Surrogate-model predictions

* Pt (001) on a wurtzite-type GaN (10−10) substrate: ML-estimated r2SCAN+rVV10 (remark: this method failed its lab check) work of separation (WoS) 2.76 J/m^2
* hexagonal MgB2 (10-11)/hexagonal Ru (0001): ML-estimated r2SCAN+rVV10 work of interfacial separation 3.85 J/m^2
* TiAl(101) on VN(001) (rock salt structure): ML-estimated r2SCAN+rVV10 (remark: this method has passed no lab check, and failed one on pairs that react) work of separation (WoS) 2.48 J/m^2
* orthorhombic TaNi3 (001)/delafossite PtCoO2 (0001): ML-estimated r2SCAN+rVV10 work of interfacial separation 5.83 J/m^2
* bcc Nb (110)/pyrite-type PdAs2 (111): ML-estimated r2SCAN+rVV10 work of interfacial separation 3.59 J/m^2
* cuprite Cu2O (110)/monoclinic Cu2GeS3 (010): ML-estimated r2SCAN+rVV10 work of interfacial separation 1.22 J/m^2
* rhombohedral ZnTiO3 (10-14)/cubic CsBr (110): ML-estimated r2SCAN+rVV10 work of interfacial separation 0.38 J/m^2
* orthorhombic SrNbO3 (010)/orthorhombic SrHfO3 (001): ML-estimated r2SCAN+rVV10 (remark: this method failed a lab check: work of separation) work of interfacial separation 1.37 J/m^2
* P-6m2 WN(10-10) on Fm-3m Au(100): ML-estimated r2SCAN+rVV10 work of interfacial separation 1.39 J/m^2
* cubic TiIr3 (110)/rhombohedral LaAlO3 (11-20): ML-estimated r2SCAN+rVV10 (remark: this method failed a lab check: work of separation) work of interfacial separation 2.21 J/m^2
* I4/mmm HfH2(101) on Pbcn Mo2C(010): ML-estimated r2SCAN+rVV10 work of interfacial separation 3.52 J/m^2
* Pm-3m TaIr3(100) on Pnma Cr3C2(100): ML-estimated r2SCAN+rVV10 work of interfacial separation 5.94 J/m^2
* cubic ScSe (100)/cubic GeTe (100): ML-estimated r2SCAN+rVV10 (remark: this method failed a lab check: work of separation) work of interfacial separation 0.79 J/m^2
* cubic Ir (110)/tetragonal MgF2 (110): ML-estimated r2SCAN+rVV10 (remark: this method failed a lab check: work of separation) work of interfacial separation 0.7 J/m^2
* hexagonal ZrNi3 (10-10)/bcc Mo (111): ML-estimated r2SCAN+rVV10 work of interfacial separation 4.33 J/m^2
* C40 TaGe2 (0001)/trigonal SrMg2As2 (0001): ML-estimated r2SCAN+rVV10 (remark: this method failed a lab check: work of separation) work of interfacial separation 1.2 J/m^2
* orthorhombic TiGe2 (010)/MAX-phase Zr2InN (0001): ML-estimated r2SCAN+rVV10 work of interfacial separation 3.55 J/m^2
* Pm-3m Sr3BiN(110) on I-42d CaGeN2(100): ML-estimated r2SCAN+rVV10 work of interfacial separation 1.53 J/m^2
* hexagonal NbB2 (10-11)/A15 Cr3Si (100): ML-estimated r2SCAN+rVV10 work of interfacial separation 4.17 J/m^2
* tetragonal FePt (001)/tetragonal TlSe (100): ML-estimated r2SCAN+rVV10 (remark: this method failed a lab check: work of separation) work of interfacial separation 2.03 J/m^2
* cubic VN (100)/tetragonal W2B (001): ML-estimated r2SCAN+rVV10 work of interfacial separation 4.1 J/m^2
* Ir(001) on Nb2O5(110) (B-type pentoxide structure): ML-estimated r2SCAN+rVV10 (remark: this method failed a lab check: a work of adhesion's change between two substrates) work of separation (WoS) 1.39 J/m^2
* orthorhombic SiS2 (100)/tetragonal CuGaS2 (103): ML-estimated r2SCAN+rVV10 work of interfacial separation 0.31 J/m^2
* Pt3Sn (111) on an Y-terminated aluminium diboride-type YB2 (0001) substrate: ML-estimated r2SCAN+rVV10 (remark: this method has passed no lab check, and failed one on pairs that react) work of separation (WoS) 3.78 J/m^2
* orthorhombic IrGe (001)/chalcopyrite MgGeP2 (100): ML-estimated r2SCAN+rVV10 (remark: this method failed a lab check: work of separation) work of interfacial separation 1.97 J/m^2
* P63/mmc Cr2AlC(0001) on P-3m1 Co2AlSi2(0001): ML-estimated r2SCAN+rVV10 work of interfacial separation 4.69 J/m^2
* Fd-3m MgCu2(100) on P-6m2 MoP(10-10): ML-estimated r2SCAN+rVV10 work of interfacial separation 2.7 J/m^2
* orthorhombic V2B3 (010)/hexagonal Nb2GaC (0001): ML-estimated r2SCAN+rVV10 work of interfacial separation 4.84 J/m^2
* Cmcm ZrSi(010) on Immm Nb3B4(001): ML-estimated r2SCAN+rVV10 work of interfacial separation 3.76 J/m^2
* P-6m2 WC(11-20) on Pnnm PtGe2(110): ML-estimated r2SCAN+rVV10 work of interfacial separation 3.02 J/m^2
* cubic LaMg2 (100)/orthorhombic SrSn (001): ML-estimated r2SCAN+rVV10 work of interfacial separation 1.29 J/m^2
* cubic TiIr3 (100)/cubic PbSe (111): ML-estimated r2SCAN+rVV10 (remark: this method failed a lab check: work of separation) work of interfacial separation 1.73 J/m^2